ML estimates:

Calculations on Li₂Cr₂Sr₄O₁₂H₃ in C2, #5 with ML-r2SCAN+U yield a volume of 12.0 Å³ per atom.
Calculations on LaYNi8Sn4 in R3 with ML-DFT-r2SCAN yield a volume of 16.6 Å³ per atom.
Calculations on Sc₁₈TlTe₂₁ in P6̄2m, #189 with ML-r2SCAN+rVV10 yield a volume of 27.6 Å³ per atom.
Calculations on GaMg₁₄Mo in Cmmm, #65 with ML-DFT-r2SCAN yield a volume of 21.1 Å³ per atom.